Neural-network predictions for possibly hypothetical materials

We ran ML-r2SCAN+rVV10 on ZrB12(111) on a face-centered cubic Li(111) substrate, fit 2 (remark: this method failed a lab check) and found that its work of interfacial separation is 3.83 J m-2.

We ran ML-r2SCAN+rVV10 on Te2O5(100) on a hexagonal CdS(10-10) substrate (remark: this method failed a lab check) and found that its work of interfacial separation is 0.83 J m-2.

We ran ML-r2SCAN+rVV10 on C2/m Ga2O3(100) on C2/m CuAl(11-2) (remark: this method failed a lab check) and found that its work of interfacial separation is 1.38 J m-2.

We ran ML-r2SCAN+rVV10 on Fe(100) on a cubic ZnS(100) substrate (remark: this method failed a lab check) and found that its work of interfacial separation is 1.98 J m-2.

We ran ML-r2SCAN+rVV10 on CoAl(110) on a Sn(100) substrate (remark: this method failed a lab check) and found that its work of interfacial separation is 2.24 J m-2.

We ran ML-r2SCAN+rVV10 on cubic GaN(110) on a RbYS2(0001) substrate (remark: this method failed a lab check) and found that its work of interfacial separation is 0.29 J m-2.

When TiRe(100) on a FePt(001) substrate is calculated with ML-r2SCAN+rVV10 (remark: this method failed a lab check), the work of interfacial separation is 5.58 J m-2.

We ran ML-r2SCAN+rVV10 on Nb5Si3(101) on a GeS(001) substrate, fit 3 (remark: this method failed a lab check) and found that its work of interfacial separation is 2.32 J m-2.

We ran ML-r2SCAN+rVV10 on I4/m Ga2Te5(101) on P-3m1 MgCl2(0001) (remark: this method failed a lab check) and found that its work of interfacial separation is 0.17 J m-2.

When tetragonal YSi2(001) on a Ca2SnO4(010) substrate is calculated with ML-r2SCAN+rVV10 (remark: this method failed a lab check), the work of interfacial separation is 2.16 J m-2.

When body-centered cubic W(100) on a BaNb4O6(001) substrate is calculated with ML-r2SCAN+rVV10 (remark: this method failed a lab check), the work of interfacial separation is 2.98 J m-2.

When RuO2(100) on a Te(10-10) substrate is calculated with ML-r2SCAN+rVV10 (remark: this method failed a lab check), the work of interfacial separation is 0.57 J m-2.

When ZrB2(10-11) on a rhombohedral LaAlO3(10-14) substrate is calculated with ML-r2SCAN+rVV10 (remark: this method failed a lab check), the work of interfacial separation is 1.82 J m-2.

We ran ML-r2SCAN+rVV10 on Nb3B2(110) on a SnF3(110) substrate (remark: this method failed a lab check) and found that its work of interfacial separation is 2.52 J m-2.

When I4/mcm Ni2B(211) on Pbcn Mo2C(111) is calculated with ML-r2SCAN+rVV10 (remark: this method failed a lab check), the work of interfacial separation is 4.42 J m-2.

When SrZn2P2(0001) on a K2SO4(001) substrate is calculated with ML-r2SCAN+rVV10 (remark: this method failed a lab check), the work of interfacial separation is 0.39 J m-2.

We ran ML-r2SCAN+rVV10 on Fm-3m YB12(111) on Pc Ag2ZnSiO4(010) (remark: this method failed a lab check) and found that its work of interfacial separation is 2.43 J m-2.

When InP(100) on an InGaP2(112) [zincblende (110)] substrate, fit 3 is calculated with ML-r2SCAN+rVV10 (remark: this method failed a lab check), the work of interfacial separation is 1.28 J m-2.

We ran ML-r2SCAN+rVV10 on TlCl(110) on a trigonal Si3N4(10-10) substrate (remark: this method failed a lab check) and found that its work of interfacial separation is 1.40 J m-2.

We ran ML-r2SCAN+rVV10 on ScAs(100) on a LiCoO2(10-14) substrate, fit 2 (remark: this method failed a lab check) and found that its work of interfacial separation is 1.26 J m-2.

We ran ML-r2SCAN+rVV10 on CrB(111) on an InGaZnO4(11-20) substrate (remark: this method failed a lab check) and found that its work of interfacial separation is 1.59 J m-2.

We ran ML-r2SCAN+rVV10 on Mo2B(101) on a rhombohedral Al2O3(11-23) substrate (remark: this method failed a lab check) and found that its work of interfacial separation is 2.17 J m-2.

We ran ML-r2SCAN+rVV10 on R-3m SnSb2Te4(0001) on P-3m1 CaCd2Sb2(0001) (remark: this method failed a lab check) and found that its work of interfacial separation is 0.45 J m-2.

When R-3m SrSn2As2(0001) on R-3m HgIn(01-12) is calculated with ML-r2SCAN+rVV10 (remark: this method failed a lab check), the work of interfacial separation is 0.62 J m-2.